These calculated values have been blurred a little, so none is exact

Calculations on the Y-on-Zr substitution and a single Y atom replacing Zr on neighbouring sites in monoclinic ZrO2 (P21/c) with approximate HSE06 (remark: the host may rearrange around Y_Zr–Y_Zr(+1)) yield a +1/0 charge-state transition energy above the VBM of 0.1 eV.

Calculations on the +2 state of Zn in interstitial configuration in Hf0.5Zr0.5O2 in hafnia's polar orthorhombic form, with Hf and Zr in alternate (001) planes with approximate HSE06 yield an energy barrier for diffusion (excluding formation) (along [1 0 0]) of 1.54 eV.

With approximate HSE06, we obtain for the Hf_Al-Zn_Al pair in wurtzite AlN a binding energy (positive if they attract) (Fermi level at the valence band's top) of -0.03 eV.

With approximate HSE06, we obtain for C on the O site paired with a O vacancy with charge 0 in MgO (Fm-3m) (rock-salt, unpaired electrons: 2) (remark: If the spin changes on the way, to 0 unpaired electrons, the barrier in r2SCAN could be as low as 3.45 eV; If the spin changes on the way, to 0 unpaired electrons, the barrier in HSE06 could be as low as 3.22 eV) an energy barrier for diffusion (excluding formation) (in all three dimensions) of 3.6 eV.

Calculations on a nearest-neighbor pair of Sc on the Ti site and Mg in place of one Ti atom in tetragonal SrTiO3 (I4/mcm) with approximate HSE06 (remark: sensitive to the host's soft mode; the perfect host can distort, which the reference lacks) yield an energy released by the reaction Mg_Ti(-2) + Sc_Ti(-1) → Mg_Ti–Sc_Ti(-3) of -0.57 eV.

Calculations on a complex of O on the C sublattice and the C monovacancy at nearest-neighbour separation in zinc-blende SiC with approximate HSE06 yield a binding energy (positive if they attract) (O_C(+2) + v_C(0) → O_C–v_C(+2)) of 1.47 eV.

Calculations on As on C's site next to interstitial C in diamond (C) with approximate HSE06 yield a transition level above valence band (+1/0) of 1.1 eV.

With approximate HSE06, we obtain for N at an O site paired with a V_La vacancy in hexagonal La2O3 a pair binding energy (N_O(-1) + v_La(-3) → N_O–v_La(-4)) of -0.73 eV.

Calculations on C on Ga's site next to interstitial N in wurtzite GaN (P63mc) with approximate HSE06 yield an energy of the +3/+2 transition above the valence band top of 0.69 eV.

Calculations on lanthanum in place of one hafnium atom beside a fluorine atom occupying an oxygen site in polar orthorhombic HfO2 with approximate HSE06 yield a binding energy when E_F lies at mid-gap of 0.17 eV.

Calculations on a nearest-neighbor pair of a H_i interstitial and a vacant Ge site in germanium with approximate HSE06 yield a binding energy for all-neutral constituents of 1.82 eV.

With approximate HSE06, we obtain for Si at an Al site paired with a Sr_La substitution in rhombohedral LaAlO3 (R-3c) a binding energy evaluated at the conduction band's bottom of -0.13 eV.

Calculations on one S atom in place of a host As atom directly beside one Si atom in place of a host As atom in zinc-blende GaAs with approximate HSE06 yield a neutral complex dissociation energy of 2.08 eV.

With approximate HSE06, we obtain for Sb occupying one Si site directly beside a single Sn atom replacing Si in Si-I a Fermi-level-dependent binding energy at mid-gap of -0.65 eV.

With approximate HSE06, we obtain for the first-neighbour pair formed by one Sn atom in place of a host In atom and substitutional Zn on the Ga site in In0.5Ga0.5As, with In and Ga in alternate (001) planes (the real alloy is mostly random) a fixed-charge binding energy (q = 0) of 0.47 eV.

Calculations on P on Si's site next to interstitial F in alpha-quartz SiO2 with approximate HSE06 (remark: P_Si–F_i(0) is lower with its parts further apart; F_i can rearrange into a lower defect) yield a binding energy (Fermi level at mid-gap) of 1.43 eV.

Calculations on La on Zr's site next to a vacancy of O in zircon, ZrSiO4 with approximate HSE06 yield a transition level above valence band (+1/-1) of 3.68 eV.

Calculations on a nearest-neighbor pair of interstitial H and P in place of one Si atom in HfSiO4 (I41/amd) with approximate HSE06 yield a binding energy associated with P_Si(-1) + H_i(-1) → P_Si–H_i(-2) of -0.25 eV.

With approximate HSE06, we obtain for a nearest-neighbor pair of N on the O site and substitutional Mg on the Ga sublattice in monoclinic Ga2O3 a transition level above valence band (-1/-2) of 3.13 eV.

Calculations on Nb substituting for Sn paired with a vacant O site at nearest-neighbour distance in rutile SnO2 with approximate HSE06 yield a neutral binding energy of 0.07 eV.

Calculations on a complex of substitutional nitrogen on the oxygen sublattice and silicon at an yttrium site in bixbyite Y2O3 with approximate HSE06 yield a binding energy (positive if they attract) (N_O(0) + Si_Y(+1) → N_O–Si_Y(+1)) of 0.36 eV.

With approximate HSE06, we obtain for La substituting for Ca paired with O at a F site in CaF2 (Fm-3m) (remark: the host may rearrange around La_Ca–O_F(+2); the host may rearrange around O_F(+1)) an energy lowering upon pairing, La_Ca(+1) + O_F(+1) → La_Ca–O_F(+2) of -0.68 eV.

With approximate r2SCAN, we obtain for the +1 state of interstitial Ag in wurtzite ZnO a migration barrier (within the (0 0 1) plane) of 0.53 eV.

Calculations on the 1NN complex of an extra H atom between lattice sites with the Si_Ge substitutional defect in rutile GeO2 (P42/mnm) with approximate HSE06 yield a binding energy for Si_Ge(0) + H_i(+1) → Si_Ge–H_i(+1) of 0.21 eV.